NiLa2SrTe5 (No. 62) by ML-r²SCAN+rVV10 -> vibrational free energy (100 K) 10 meV/atom
MnO2F3 (No. 14) by ML-r²SCAN+rVV10 -> vibrational free energy (100 K) 66 meV/atom